Values estimated by a neural network for materials that may not exist (not simulated directly).

- Y(10-10) contact to ML SnS: ML-r2SCAN+rVV10 unrelaxed work of separation 4.47 J/m²
- Pd(100) contact to ML BiOI: ML-r2SCAN+rVV10 unrelaxed work of separation 1.08 J/m²
- monolayer Bi2Te3 on TaC(100): ML-r2SCAN+rVV10 unrelaxed work of separation 0.67 J/m²
- TiC(100) contact to ML α-In2Se3 (tetrahedral In down): ML-r2SCAN+rVV10 unrelaxed work of separation 0.34 J/m²
- RhTe2 contact to ML α-In2Se3 (octahedral In down): ML-r2SCAN+rVV10 unrelaxed work of separation 0.33 J/m²
- TiS2 contact to ML GaTe: ML-r2SCAN+rVV10 unrelaxed work of separation 0.24 J/m²
- Cu3Au(111) contact to ML WSSe (Se side down): ML-r2SCAN+rVV10 unrelaxed work of separation 0.65 J/m²
- Al(110) contact to ML BiOBr: ML-r2SCAN+rVV10 unrelaxed work of separation 0.31 J/m²
- Pb(111) contact to ML MoSSe (S side down): ML-r2SCAN+rVV10 unrelaxed work of separation 0.46 J/m²
- Mg(0001) contact to ML GaS: ML-r2SCAN+rVV10 unrelaxed work of separation 0.21 J/m²
- monolayer BiOBr on Ga(010): ML-r2SCAN+rVV10 unrelaxed work of separation 0.23 J/m²
- Rh(100) contact to ML MoSi2N4: ML-r2SCAN+rVV10 unrelaxed work of separation 0.62 J/m²
- CuZn(110) contact to ML MoTe2: ML-r2SCAN+rVV10 unrelaxed work of separation 0.70 J/m²
- NiSi2(110) contact to ML WS2: ML-r2SCAN+rVV10 unrelaxed work of separation 0.36 J/m²
- Pb(111) contact to ML GaS: ML-r2SCAN+rVV10 unrelaxed work of separation 0.30 J/m²
- Ti(11-20) contact to ML phosphorene: ML-r2SCAN+rVV10 unrelaxed work of separation 6.99 J/m²
- monolayer MoSSe (S side down) on Td-MoTe2: ML-r2SCAN+rVV10 unrelaxed work of separation 0.28 J/m²
- monolayer BiOI on Ga(010): ML-r2SCAN+rVV10 unrelaxed work of separation 0.26 J/m²
- monolayer SnS on As(01-12): ML-r2SCAN+rVV10 unrelaxed work of separation 0.41 J/m²
- monolayer SnS on Mo(110): ML-r2SCAN+rVV10 unrelaxed work of separation 3.93 J/m²
- Re(0001) contact to ML PtSe2: ML-r2SCAN+rVV10 unrelaxed work of separation 1.74 J/m²
- PtTe contact to ML MoS2: ML-r2SCAN+rVV10 unrelaxed work of separation 0.33 J/m²
- monolayer phosphorene on AuAl2(111): ML-r2SCAN+rVV10 unrelaxed work of separation 1.03 J/m²
- Ir(111) contact to ML ZrNCl: ML-r2SCAN+rVV10 unrelaxed work of separation 0.38 J/m²
- monolayer HfSe2 on Ta2Se: ML-r2SCAN+rVV10 unrelaxed work of separation 0.38 J/m²
- Pt(111) contact to ML BiOI: ML-r2SCAN+rVV10 unrelaxed work of separation 0.61 J/m²
- monolayer InSe on graphite: ML-r2SCAN+rVV10 unrelaxed work of separation 0.26 J/m²
- 1T-TaSe2 contact to ML GeS: ML-r2SCAN+rVV10 unrelaxed work of separation 0.32 J/m²
- monolayer HfSe2 on Bi(0001): ML-r2SCAN+rVV10 unrelaxed work of separation 0.29 J/m²
- Zn(10-10) contact to ML SnSe2: ML-r2SCAN+rVV10 unrelaxed work of separation 0.64 J/m²
- Ti2CCl2 contact to ML Sb2Te3: ML-r2SCAN+rVV10 unrelaxed work of separation 0.22 J/m²
- Al(111) contact to ML PdSe2: ML-r2SCAN+rVV10 unrelaxed work of separation 2.28 J/m²